ML estimates for materials that may not exist (not simulated directly):

ordered Rb1.5Na0.5Nb2AsN3 (space group P21) by ML-r²SCAN+rVV10 -> estimated Eg 1.02 eV
amorphous Ga5Sb12Se83 by ML-r²SCAN with HSE06's shift (remark: a learned potential made the glass; this method failed a lab check) -> estimated Tauc optical gap 1.27 eV
C12H20S2O (space group P21) by ML-r²SCAN+rVV10 -> conduction-band effective mass 5.7 m_e
monolayer ZrS2 on Sn(100) by ML-r²SCAN+rVV10 with HSE06 band edges (remark: this method failed a lab check) -> φBn 0.32 eV
Co2As (space group P-62m) by ML-r2SCAN meta-GGA -> plasma frequency 1.60 eV
BaTi5O11 (space group P21/c), K on Ba's site, in the growth that favours it most by ML-r²SCAN with HSE06 band edges (remark: further charges may be stable) -> formation energy for EF in the middle of the band gap 0.40 eV
GaOF (space group Ama2) by ML-r2SCAN meta-GGA -> total (electronic + ionic) dielectric constant 8.4
H3C2 (space group P2) by ML-r²SCAN+rVV10 -> formation energy per atom -0.03 eV/atom
HgAs (space group R-3m) by ML-r²SCAN+rVV10 -> formation energy per atom 0.08 eV/atom
LiBa3BiO6 (space group C2/c) by ML-HSE06 hybrid DFT -> estimated Eg 3.50 eV
Al (111) on top of LaGaO3 (010) by ML-r²SCAN+rVV10 (remark: this method failed a lab check) -> reversible work per unit area to separate the interface into two free surfaces 2.29 J/m^2
FePSe (space group P21/c), (100) facet, from the bulk band edges by ML-HSE06 hybrid DFT -> E_vac − E_VBM 5.72 eV